{"compound": "AgGaSe₂(101) on an In₂Si₂O₇(110) substrate", "method": "ML-r²SCAN+rVV10", "remark": "this method failed a lab check", "work of separation (WoS) [J/m²]": 0.69}
{"compound": "P42/mnm MnO2(101) on P-3m1 BaMg2P2(0001)", "method": "ML-r²SCAN+rVV10", "remark": "this method failed a lab check", "work of separation (WoS) [J/m²]": 1.65}
{"compound": "SnO₂(100) on a tetragonal BaTiO₃(100) substrate, fit 3", "method": "ML-r²SCAN+rVV10", "remark": "this method failed a lab check", "work of separation (WoS) [J/m²]": 1.29}
{"compound": "Pt₂Te₃(0001) on a TiN(100) substrate, fit 2", "method": "ML-r²SCAN+rVV10", "remark": "this method failed a lab check", "work of separation (WoS) [J/m²]": 0.80}
{"compound": "BiOCl(001) on a BaF₂(111) substrate", "method": "ML-r²SCAN+rVV10", "remark": "this method failed a lab check", "work of separation (WoS) [J/m²]": 0.26}
{"compound": "Fm-3m Au(100) on I-42d AgAlS2(101)", "method": "ML-r²SCAN+rVV10", "remark": "this method failed a lab check", "work of separation (WoS) [J/m²]": 1.21}
{"compound": "AuSn₄(010) on a ZrS(001) substrate", "method": "ML-r²SCAN+rVV10", "remark": "this method failed a lab check", "work of separation (WoS) [J/m²]": 0.71}
{"compound": "CsF(100) on a B(11-20) substrate", "method": "ML-r²SCAN+rVV10", "remark": "this method failed a lab check", "work of separation (WoS) [J/m²]": 1.19}
{"compound": "Fm-3m ScSe(100) on Cmc21 WAs2(010)", "method": "ML-r²SCAN+rVV10", "remark": "this method failed a lab check", "work of separation (WoS) [J/m²]": 1.26}
{"compound": "Pnma Ni2Si(100) on Fm-3m SnTe(100)", "method": "ML-r²SCAN+rVV10", "remark": "this method failed a lab check", "work of separation (WoS) [J/m²]": 1.97}
{"compound": "MoB₂(01-12) on a BaTe(100) substrate", "method": "ML-r²SCAN+rVV10", "remark": "this method failed a lab check", "work of separation (WoS) [J/m²]": 1.27}
{"compound": "P63mc ZnO(10-10) on P21/m HfSe3(001)", "method": "ML-r²SCAN+rVV10", "remark": "this method failed a lab check", "work of separation (WoS) [J/m²]": 0.44}
{"compound": "Sr₃As₄(010) on a Te₂O₅(001) substrate", "method": "ML-r²SCAN+rVV10", "remark": "this method failed a lab check", "work of separation (WoS) [J/m²]": 1.27}
{"compound": "Ga₂Se₃(010) on a Sr₂Nb₂O₇(010) substrate, fit 2", "method": "ML-r²SCAN+rVV10", "remark": "this method failed a lab check", "work of separation (WoS) [J/m²]": 0.73}
{"compound": "YCuS₂(100) on a Cu(110) substrate, fit 4", "method": "ML-r²SCAN+rVV10", "remark": "this method failed a lab check", "work of separation (WoS) [J/m²]": 1.39}
{"compound": "CuS₂(110) on a MoSe₂(0001) substrate", "method": "ML-r²SCAN+rVV10", "remark": "this method failed a lab check", "work of separation (WoS) [J/m²]": 0.31}